Calculated results with some random noise added

AlAs, mobile interstitial Sb in the +1 charge state, zinc-blende
functional: approximate HSE06
migration barrier (in all three dimensions): 0.81 eV

GaP (space group F-43m), Zn migration by the vacancy mechanism, zinc-blende, on Ga's site, paired with a vacancy of Ga, charge -4
functional: approximate HSE06
remark: The guest and the vacancy have formal charges of one sign, so they may repel, and be kept together only by the definition
energy barrier for diffusion (excluding formation) (in all three dimensions): 1.95 eV

Au (space group Fm3̄m), vacancy-mediated vanadium diffusion on the Au sublattice, fcc
functional: approximate DFT-r2SCAN
3D migration barrier: 1.24 eV

α-quartz SiO2, vacancy-assisted S on O sites (with V_O) in the 0 charge state
functional: approximate r2SCAN
remark: At the highest saddle the closed shell isn't the lowest electronic state
long-range migration barrier (along [0 0 1]): 5.54 eV